# Learned estimates of DFT results for known or invented materials (not simulated directly)

We ran ML-HSE06+SOC on In0.25Ga0.75As0.6875Sb0.3125/Al0.0625Ga0.9375As0.5625Sb0.4375 on InP(110) and found that its estimated first layer's gap is 0.520 eV.